ML estimates:

Within ML-r2SCAN+rVV10 and r2SCAN, LaLiSnTe3 (Pmc2_1) is found to have a hole polaron coupling constant (Froehlich alpha) of 1.18.